ML-r2SCAN+rVV10 gives C14H10ClNO6 (P-1) (remark: without LO-TO splitting) a highest optical phonon frequency at Γ of 3196 cm^-1. ML-DFT-r2SCAN gives Ca₂IrSi₂ (C2/m) an unscreened plasma frequency of 2.86 eV. ML-DFT-r2SCAN gives Zr₄Cu₅Ag (C2/m) a formation energy per atom of -0.08 eV/atom. ML-DFT-r2SCAN gives an isolated Co impurity in Ir (Fm-3m) an E_sol relative to the pure solute element of 0.12 eV. ML-DFT-r2SCAN gives CuGaSi₂O₆ (C2/m) a static relative permittivity of 6.45. ML-r2SCAN+rVV10 predicts that P63/mmc Re(10-10) on F-43m CdTe(110) (remark: this method failed a lab check) has a work of separation of 1.87 J/m^2. ML-r2SCAN+rVV10 predicts that La₀.₄₂Hf₀.₃₁Zr₀.₂₇O₀.₆₈₂N₀.₇₃₉ glass (remark: a learned potential made the glass) has an energy of formation ΔE_f of -2.61 eV/atom. ML-r2SCAN with HSE06 band edges predicts that CuAl2 on ZnO(0001) (remark: this method failed a lab check) has an n-type SBH of -0.76 eV. ML-r2SCAN+rVV10 gives Pm-3m TmTl(100) on Fd-3m Si(100) (remark: this method failed a lab check) a work of separation of 3.07 J/m^2. ML-DFT-r2SCAN predicts that TePSe (P1) has a clamped-ion permittivity ε_∞ computed with the r2SCAN functional of 11.5. ML-r2SCAN+rVV10 with HSE06 band edges predicts that α-Ti₃SiC₂(0001) on top of monoclinic Ag₂SiS₃(001) (remark: this method failed a lab check) has an n-type SBH of 0.64 eV. an ML model of the study of adsorption in HSE06+D4 (starting from r2SCAN's structures) gives Hf₂Si₂Ni₄Te₂Rh₃(001) (P4/nmm) a HSE06-D4 E_ad of N of 2.05 eV. ML-r2SCAN+rVV10 predicts that Ir(001)/WO₂(111) (remark: this method failed a lab check) has a work of separation of 2.69 J/m^2. ML-r2SCAN+rVV10 predicts that 42ZrO₂–40HfO₂–18SiO₂ glass (mol%) (remark: a learned potential made the glass) has a mass density ρ_m of 6.49 g/cm³. ML-r2SCAN+D3 gives Si₁₇Ge₆S₅₂Se₂₅ glass (remark: a learned potential made the glass) a per-atom formation energy of -0.32 eV/atom. ML-r2SCAN+U predicts that Ag₂Mg(LiO₃)₂ (C2/m) has a hole effective mass of 2.36 m0.